## K2Sc2TiSbAsSe9 (space group C2/m)
ML-r2SCAN+rVV10 results
effective hole mass: 1.06 m0

## barium yttrium tantalum sulfide Ba2YTaS6 (space group R-3)
ML-DFT-r2SCAN results
effective hole mass: 1.07 m0

## strontium manganese tin oxide Sr2MnSnO6 (space group C2/m)
ML-r2SCAN+U results
effective hole mass: 1.86 m0

## barium calcium magnesium telluride BaCaMgTe3 (space group Pnma)
ML-DFT-r2SCAN results
effective hole mass: 0.81 m0

## thallium neptunium selenide Tl4NpSe4 (space group C2/m)
ML-r2SCAN+rVV10 results
effective hole mass: 0.91 m0

## Rb2RaTa2O7 (space group I4/mmm)
ML-DFT-r2SCAN results
effective hole mass: 3.8 m0

## Na2CuBr4 (space group C2/m)
ML-r2SCAN+U+rVV10 results
effective hole mass: 3.4 m0

## Sr2LaTa3O11 (space group Immm)
ML-r2SCAN+U results
effective hole mass: 2.89 m0

## NaSrTaSiO6 (space group F-43m)
ML-r2SCAN+rVV10 results
effective hole mass: 1.86 m0

## RbNpU3V2O16 (space group C2/m)
ML-r2SCAN+U results
effective hole mass: 12.8 m0

## mercury titanium oxide Hg6Ti2O7 (space group C2/m)
ML-DFT-r2SCAN results
effective hole mass: 0.78 m0

## Zn2Te7MoW3Se3 (space group P-1)
ML-r2SCAN+rVV10 results
effective hole mass: 0.93 m0

## ZnH15C19 (space group Cm)
ML-r2SCAN+rVV10 results
effective hole mass: 4.1 m0

## BaCa2RhO6 (space group P-4m2)
ML-DFT-r2SCAN results
effective hole mass: 5.0 m0

## NaLiHgS2 (space group P3m1)
ML-DFT-r2SCAN results
effective hole mass: 1.10 m0

## BaAl2Te2SeS (space group F222)
ML-r2SCAN+rVV10 results
effective hole mass: 0.83 m0

## SrPr2ZnS5 (space group I4/mcm)
ML-DFT-r2SCAN results
effective hole mass: 0.79 m0

## C13H10N4O (space group P-1)
ML-r2SCAN+rVV10 results
effective hole mass: 7.2 m0

## MgGaGeN3 (space group P3m1)
ML-DFT-r2SCAN results
effective hole mass: 1.61 m0

## strontium iridium sulfide SrIrS3 (space group C2/m)
ML-DFT-r2SCAN results
effective hole mass: 1.48 m0

## AgCuSb2Se4 (space group P-1)
ML-DFT-r2SCAN results
effective hole mass: 0.82 m0

## Ba9BiAs5S2F2 (space group P42/m)
ML-r2SCAN+rVV10 results
effective hole mass: 0.99 m0

## strontium cobalt chromium oxide SrCoCr4O8 (space group R3m)
ML-r2SCAN+U results
effective hole mass: 9.2 m0

## C13H19Ga3Si2 (space group P2_1)
ML-r2SCAN+rVV10 results
effective hole mass: 7.0 m0

## C14H9O10S2Ca (space group P-1)
ML-r2SCAN+rVV10 results
effective hole mass: 8.4 m0

## Ag2CeI5Cl (space group I4mm)
ML-r2SCAN+rVV10 results
effective hole mass: 1.19 m0

## Sb3NSe3 (space group P63/m)
ML-r2SCAN+rVV10 results
effective hole mass: 0.200 m0

## Sr2N2GeO8 (space group C2/m)
ML-r2SCAN+U results
effective hole mass: 5.4 m0

## RbAgRhCl6 (space group C2)
ML-r2SCAN+rVV10 results
effective hole mass: 10.6 m0

## sodium thallium chloride NaTl4Cl5 (space group C2/m)
ML-r2SCAN+rVV10 results
effective hole mass: 0.77 m0

## C12H14N2O4Y (space group Pc)
ML-r2SCAN+rVV10 results
effective hole mass: 9.7 m0

## C10H10N2O3 (space group P-1)
ML-r2SCAN+rVV10 results
effective hole mass: 7.7 m0